Values estimated by a neural network for real and hypothetical materials (not first-principles results)

According to ML-r²SCAN+rVV10, Tl₄Sn₄Sb₄S₅ (space group P6₃/mmc, no. 194) has a vib. free energy (50 K) of 19 meV/atom.

At the ML-r²SCAN level, SrPd (space group Cmcm) shows a vib. free energy (50 K) of 16 meV/atom.

According to ML-r²SCAN+rVV10, CHCsN₄O (space group P2₁/c, no. 14) has a vib. free energy (50 K) of 139 meV/atom.

At the ML-r²SCAN+rVV10 level, BiMgO₂Cl (space group P4mm, no. 99) shows a vib. free energy (50 K) of 53 meV/atom.